Output of a DFT surrogate for real and hypothetical materials (not first-principles results).

When fcc Co(100)/KAs(001) is calculated with ML-r²SCAN+rVV10 with HSE06 band edges (remark: this method failed a lab check), the electron barrier is 0.8 eV. When Zr2CPt (Fm-3m) is calculated with ML-r2SCAN, the predicted band gap is 0.0 eV. We ran ML-r²SCAN+rVV10 on a-Hf0.62Pb0.38O1.62 (remark: a learned potential made the glass) and found that its density is 8.9 g/cm³. When the (010) surface of Pd2Sc5Ga (Pbam) is calculated with ML-r2SCAN, the work function is 3.3 eV.